Q: What does ML-r2SCAN+rVV10 give for IrIn6Sc3Rb3Br21 in #31?
A: The shear modulus of elasticity is 7.4 GPa.

Q: What does ML-PBEsol give for Ca4MnN4 in P-1?
A: The shear modulus of elasticity is 42.3 GPa.

Task: estimate the ML-r2SCAN result for W16Sc15LaN48 in #146.
Answer: shear modulus of elasticity 88 GPa

Q: What does ML-r2SCAN give for PdTiPr3Yb3S11 in #63?
A: The shear modulus of elasticity is 33.5 GPa.